Task: estimate the ML-r2SCAN with HSE06 band edges result for the point defect Hᵢ in natrotantite (Na₂Ta₄O₁₁) (in the growth limit that most favours this defect) (remark: further charges may be stable).
Answer: defect formation energy of the +1 charge state for EF at the valence band edge -2.39 eV

Task: estimate the ML-r2SCAN+rVV10 with HSE06 band edges result for the point defect Sr_K in KAuSe (Cmcm) (in the growth limit that most favours this defect) (remark: further charges may be stable).
Answer: defect formation energy of the +1 charge state for EF at the valence band edge -0.27 eV

Task: estimate the ML-r2SCAN with HSE06 band edges result for Ti on Cr's site in LiCrTiO4 (P4322) (in the growth that favours it most) (remark: further charges may be stable).
Answer: defect formation energy of the +1 charge state for EF at the valence band edge -1.26 eV

Task: estimate the ML-r2SCAN with HSE06 band edges result for Si on B's site in CuBSe2 (I-42d) (in the growth that favours it most) (remark: further charges may be stable).
Answer: defect formation energy of the +1 charge state for EF at the valence band edge 0.60 eV

Q: What does ML-r2SCAN with HSE06 band edges give for the point defect F_O in ZnPtO₃ (R3c) (in the growth limit that most favours this defect) (remark: further charges may be stable)?
A: The defect formation energy of the +1 charge state for EF at the valence band edge is -0.25 eV.

Q: What does ML-r2SCAN with HSE06 band edges give for the point defect V_P in Cd₂GeSiP₄ (I-4) (in the growth limit that most favours this defect) (remark: further charges may be stable)?
A: The defect formation energy of the +1 charge state for EF at the valence band edge is 1.29 eV.

Task: estimate the ML-r2SCAN with HSE06 band edges result for the point defect Cl_O in K₂CeSi₃O₉ (P6₃/m) (in the growth limit that most favours this defect) (remark: further charges may be stable).
Answer: defect formation energy of the +1 charge state for EF at the valence band edge -1.46 eV

Q: What does ML-r2SCAN with HSE06 band edges give for the point defect V_Te in Pt₂ZnSiTe₂S₂ (C2) (in the growth limit that most favours this defect) (remark: further charges may be stable)?
A: The defect formation energy of the +1 charge state for EF at the valence band edge is 1.98 eV.

Task: estimate the ML-r2SCAN with HSE06 band edges result for N on O's site in MgZn2O3 (Imm2) (in the growth that favours it most) (remark: further charges may be stable).
Answer: defect formation energy of the +1 charge state for EF at the valence band edge 1.86 eV

Q: What does ML-r2SCAN with HSE06 band edges give for the point defect S_Sb in CsSnSb (Pnma) (in the growth limit that most favours this defect) (remark: further charges may be stable)?
A: The defect formation energy of the +1 charge state for EF at the valence band edge is 0.45 eV.

Task: estimate the ML-r2SCAN with HSE06 band edges result for a neodymium-on-lead substitution in ordered PbZr0.5Ti0.5O3 (R3m) (in the growth regime where the defect forms most readily) (remark: further charges may be stable).
Answer: defect formation energy of the +1 charge state for EF at the valence band edge -1.91 eV

Q: What does ML-r2SCAN with HSE06 band edges give for the point defect Hᵢ in Si₃Sb₄ (Fd-3m) (in the growth limit that most favours this defect) (remark: further charges may be stable)?
A: The defect formation energy of the +1 charge state for EF at the valence band edge is 1.38 eV.

Q: What does ML-r2SCAN+rVV10 with HSE06 band edges give for the point defect N_Se in RbAgSe₄ (P2₁2₁2₁) (in the growth limit that most favours this defect) (remark: further charges may be stable)?
A: The defect formation energy of the +1 charge state for EF at the valence band edge is 2.95 eV.

Task: estimate the ML-r2SCAN with HSE06 band edges result for the point defect Hᵢ in SrCN₂ (R-3m) (in the growth limit that most favours this defect) (remark: further charges may be stable).
Answer: defect formation energy of the +1 charge state for EF at the valence band edge -0.36 eV

Task: estimate the ML-r2SCAN with HSE06 band edges result for the point defect Se_Ga in CsGa(SeO₄)₂ (R-3) (in the growth limit that most favours this defect) (remark: further charges may be stable).
Answer: defect formation energy of the +1 charge state for EF at the valence band edge -2.37 eV

Q: What does ML-r2SCAN with HSE06 band edges give for the point defect Mg_Cu in BiCuPdSe₃ (P2₁2₁2₁) (in the growth limit that most favours this defect) (remark: further charges may be stable)?
A: The defect formation energy of the +1 charge state for EF at the valence band edge is -0.05 eV.

Q: What does ML-r2SCAN+rVV10 with HSE06 band edges give for Si on Al's site in LiLaAlAsSe5 (Pna21) (in the growth that favours it most) (remark: further charges may be stable)?
A: The defect formation energy of the +1 charge state for EF at the valence band edge is -0.67 eV.

Q: What does ML-r2SCAN+rVV10 with HSE06 band edges give for the point defect Mg_Sb in K₂AgSb (Cmcm) (in the growth limit that most favours this defect) (remark: further charges may be stable)?
A: The defect formation energy of the +1 charge state for EF at the valence band edge is 1.19 eV.

Task: estimate the ML-r2SCAN with HSE06 band edges result for the point defect Sb_Sn in Sr₄Hf₃SnO₁₂ (P-1) (in the growth limit that most favours this defect) (remark: further charges may be stable).
Answer: defect formation energy of the +1 charge state for EF at the valence band edge -3.35 eV

Q: What does ML-r2SCAN with HSE06 band edges give for the point defect Sᵢ in Y₄As₂S₃ (P-3m1) (in the growth limit that most favours this defect) (remark: further charges may be stable)?
A: The defect formation energy of the +1 charge state for EF at the valence band edge is 1.77 eV.

Q: What does ML-r2SCAN with HSE06 band edges give for the point defect V_As in BeSnAs₂ (I-42d) (in the growth limit that most favours this defect) (remark: further charges may be stable)?
A: The defect formation energy of the +1 charge state for EF at the valence band edge is 1.43 eV.

Q: What does ML-r2SCAN+rVV10 with HSE06 band edges give for the point defect N_Se in SiSeS (P2₁/c) (in the growth limit that most favours this defect) (remark: further charges may be stable)?
A: The defect formation energy of the +1 charge state for EF at the valence band edge is 2.68 eV.

Task: estimate the ML-r2SCAN+rVV10 with HSE06 band edges result for the point defect Mg_Mn in Mn₂SiTe₃ (Cc) (in the growth limit that most favours this defect) (remark: further charges may be stable).
Answer: defect formation energy of the +1 charge state for EF at the valence band edge 0.37 eV

Q: What does ML-r2SCAN+rVV10 with HSE06 band edges give for the point defect Al_In in ScInS₃ (Cmc2₁) (in the growth limit that most favours this defect) (remark: further charges may be stable)?
A: The defect formation energy of the +1 charge state for EF at the valence band edge is 0.36 eV.